Learned estimates of DFT results (not first-principles results).

Within ML-r²SCAN+U, SrCdO2 in Pnma is found to have a shear modulus of 50 GPa.
Within ML-r²SCAN with HSE06 band edges, Pb on Bi's site in Bi4V2O11 in P-1 (in the growth that favours it most) (remark: further charges may be stable) is found to have a formation energy with Fermi level in mid gap of 0.4 eV.
Within ML-r²SCAN on a learned potential's paths, Ra migration by the vacancy mechanism in RaYbF5 in C2/c (charge: 1, path: the easiest) is found to have a migration barrier of 1.7 eV.
the (136) La4Ag3Zn surface in Pmm2 was studied in ML-r²SCAN, where its surface energy equals 0.8 J/m2.
Within ML-GGA-PBEsol, V5ReN3 in Cm is found to have a resistivity at 300 K of 37 μΩ cm.
Within ML-GGA-PBEsol, MnAl4Sb8Ir4Au2 in P312 is found to have a bulk modulus of 119 GPa.
Within ML-r²SCAN+rVV10, the (11-20) Zn5Ge12Te4As8Rh15 surface in P-6m2 is found to have a work function of 4.7 eV.
F-43m AlAs(110)/Fm-3m TmN(100) was studied in ML-r²SCAN+rVV10 (remark: this method failed a lab check), where its work of separation equals 0.8 J/m².
Within ML-HSE06, AgIn2O3F in P2_1/m is found to have an electronic permittivity of 3.8.
Within ML-r²SCAN on a learned potential's paths, Mg migration by the interstitial mechanism in MgZnPd in Fd-3m (path: the easiest) is found to have a migration barrier of 0.4 eV.
Tl(0001) on MgO(001) (rock salt structure) was studied in ML-r²SCAN+rVV10 with HSE06 band edges, where its electron barrier equals 3.4 eV.
Within ML-r²SCAN, a neutral As vacancy defect in HgZnSi2As4 in I-4 (at the As-rich extreme) is found to have a formation energy of 2.3 eV.
La2TiMn4Fe2P6O28 in Pm was studied in ML-PBEsol+U, where its electronic permittivity equals 4.0.
amorphous Cu76Si24 oxide was studied in ML-r²SCAN (remark: a learned potential made the glass), where its static dielectric constant equals 10.
Within ML-r²SCAN+U, PoTaMoO6 in C2/c is found to have a hole mass of 2.3 m_e.
Within ML-r²SCAN+rVV10, a film of Ca(111) on ilmenite-type MgTiO3(0001) (remark: this method failed a lab check) is found to have a work of separation of 2.0 J/m².
Lu2InGe2 in P4/mbm was studied in ML-r²SCAN+rVV10, where its predicted band gap equals 0.0 eV.
K3Rb3Sc6Po2Se10 in P2_1/c was studied in ML-HSE06, where its predicted band gap equals 1.7 eV.
SmPd2Ti in Pnma was studied in ML-r²SCAN, where its plasma frequency equals 2.2 eV.
Tl2Fe2GeHO6 in P1 was studied in ML-r²SCAN+U, with HSE06's ε∞, where its static dielectric constant equals 15.
Within ML-HSE06 + spin-orbit coupling, Zn0.9375Mg0.0625S0.5625Se0.4375/Al0.4375Ga0.5625As on InP(001) (remark: this method failed a lab check) is found to have an electron barrier from the first layer into the second of 0.1 eV.
Within ML-r²SCAN, NaY2SbO6 in P2_1/c is found to have an electron effective mass of 0.6 m_e.
Within ML-r²SCAN+rVV10, a neutral O vacancy defect in CsTl2NbO4 in Pmn2_1 (at the O-rich extreme) is found to have a formation energy of 4.8 eV.
An interstitial H atom in Sr2TaN3 in Cmc2_1 was studied in an ML model of the study of a defect (r²SCAN, against HSE06's band edges) (remark: further charges may be stable), where its defect's formation energy in mid-gap, under the growth that favours it equals 0.8 eV.
Within ML-r²SCAN, NaBaTaReO6 in F-43m is found to have a plasma frequency of 2.4 eV.
Within ML-r²SCAN, Ta4Ni3Ag12Au17 in Pbcm is found to have a bulk modulus of 146 GPa.
Within ML-r²SCAN+rVV10, the (105) Zr2MnIr surface in P4/mmm is found to have a work function of 4.0 eV.
the Al0.6875In0.3125As/GaAs interface, strained to In0.5625Al0.4375P (001) was studied in ML-HSE06 + spin-orbit coupling (remark: this method failed a lab check), where its electron barrier from the first layer into the second equals -0.4 eV.
Si0.28125Ge0.71875/Ge on Si(110) was studied in ML-HSE06 + spin-orbit coupling (remark: this method failed a lab check), where its hole barrier from the first layer into the second equals -0.3 eV.
Within ML-r²SCAN+rVV10, a bilayer of VNiTe5 (remark: this method failed a lab check) is found to have a work of separation of 0.37 J/m².
ZrNiPtGe in F-43m was studied in ML-r²SCAN, where its plasma frequency equals 3.2 eV.
Within ML-r²SCAN, CaSn3S4 in Cm is found to have a mean lattice thermal conductivity with one isotope of each element at 300 K by the Boltzmann equation in r2SCAN of 1.2 W/(m K).